Estimates, from a fitted model

For each compound: ML-estimated band gap E_g [eV]; ML-estimated volume per atom [Å³]; ML-estimated point of fusion [kelvin]; ML-estimated shear modulus [GPa]
Ag2ZrBr2(TeO3)2 | 2.83 18.19 1020 19
YIn2Ag5Te6 | 0.72 28.3 1096 15
Na3In2As3 | 0.85 25.0 1081 17
monoclinic potassium silver telluride (K₂Ag₄Te₃) [C2/m] | 1.02 28.5 1050 10
niobium bismuth strontium oxide (NbBiSr₂O₆) | 2.88 14.75 1865 51
samarium bismuth oxide (SmBiO₃) | 2.85 15.67 1673 41
orthorhombic HgBr₁.₉₅F₀.₀₅ [Cmc2₁] | 3.34 32.3 512 6.2
WO2.69F0.31 | 3.32 12.91 1541 68
EuAs₄AgO₁₂ | 3.02 13.67 1172 32
cubic Hg₂.₉₄Ba₀.₀₆Ag₂Ge₂Se₈ [I-43d] | 1.43 25.9 931 15
Dy2Ti3Ag2O10 | 2.90 11.96 1621 65
Ce₃AsSe₅Br₂ | 1.74 27.5 1342 21
Ca2NiMoO6 | 1.96 11.38 1918 71
Yb0.34Pr0.66VO4 | 3.21 14.14 1984 46
BaAs₂Sn | 0.67 30.8 1179 21
GaMg2S5Y | 3.26 20.8 1427 30
In₀.₇₂Ga₀.₂₈NO₀.₀₅₂ | 1.47 14.04 1711 67
orthorhombic CsDySiS₃.₉O₀.₁ [P2₁2₁2₁] | 3.54 26.7 1372 14
Ba₂V₃Se₅O₁₈ | 2.38 14.74 1128 25
Ca2PbS4 | 1.97 24.4 1322 23
Ba2KCu3S5 | 0.57 22.6 1238 21
cesium thallium lutetium sulfide (Cs₀.₉Tl₀.₁Lu₇S₁₁) | 2.12 25.1 1978 29
ZnGa₂GeSe₅ | 2.27 24.4 1131 22
K6Ge2Se7 | 2.44 32.1 967 8